Estimated by a model fitted to DFT

[ML-predicted HSE06] monoclinic HfO2, Ni at an interstitial site paired with the F_i defect at nearest-neighbour distance: binding energy associated with F_i(-1) + Ni_i(+2) → F_i–Ni_i(+1) = 0.86 eV
[surrogate HSE06] alpha-Al2O3 (R-3c), Ca substituting for Al paired with a single B atom replacing Al at nearest-neighbour distance: reaction energy gain for B_Al(+2) + Ca_Al(+1) → B_Al–Ca_Al(+3) = 0.49 eV
[surrogate HSE06] wurtzite GaN (P63mc), nearest-neighbour pair of a single Ti atom replacing Ga and Mn on the Ga sublattice: complex binding energy for total charge 0 = 0.66 eV
[ML-predicted HSE06] 4H-SiC, complex of an extra, interstitial C atom and an extra, interstitial Cu atom: stabilization energy of the pair in C_i(-1) + Cu_i(0) → C_i–Cu_i(-1) = 2.56 eV